According to ML-HSE06, AlInGeSe₄ [#129] has a sub-gap reflectivity R of 0.24.